Estimates, from a fitted model

For each compound: ML-estimated melting point [K]; ML-estimated polycrystalline Young's modulus [GPa]; ML-estimated Debye θ [kelvins]; ML-estimated formation enthalpy [eV/at.]
Cs₂Se: 919 15 114 -1.3
CsSn₀.₃Ge₀.₇Br₃: 695 21 140 -1.3
FeZn₂: 1098 120 333 -0.05
YAs₃ (space group Pm3̄m, #221): 1301 100 267 -0.76
K₂H₅Cl₇: 334 15 211 -1.2
Ba2CaSiP2O10: 1721 110 446 -3.3
Ce₂₆In₉Os₈: 1209 64 166 -0.47
Zr₇Ru₃: 1643 90 255 -0.42
Zr3Ni6Sn3Te2Pt: 1559 130 257 -0.64
TlAg₃: 896 50 155 0.02
GaTeI (space group P2₁/c, #14): 896 26 144 -0.53
TbAl₁₃: 1065 110 436 -0.16
Hf₂Ge₉Mo₁₅: 2117 280 435 -0.27
BeRu₂O₄: 1694 200 500 -1.6
Sr₃Ge₄O₁₁: 1745 150 473 -2.5
TlSnI₃ (space group Cmcm, #63): 568 20 109 -0.58
CuAs: 846 76 256 -0.02
EuPt9Sn4: 1635 140 207 -0.61
Cs₄LiPd₂I₁₃: 638 13 102 -0.9
CoH₃: 726 170 644 0.09
LiSCN: 554 19 246 -0.39
ZnCo (space group Pm-3m): 1323 160 404 -0.10
VCl₅: 319 15 169 -1.1
ErP₂Pd₂: 1680 150 290 -1.0
EuC: 1572 68 237 -0.28
Cu₀.₇₂Ni₁.₀₈Se: 1083 80 243 -0.27
SrCo₂: 1192 67 237 0.11
Cs2IrI6: 813 15 96.4 -0.9
Cs2SeBr6: 899 18 125 -1.1
MgPt₇: 1897 210 260 -0.27
LaHo₃Se₆: 1833 79 232 -2.1
LuAu2: 1872 130 219 -0.8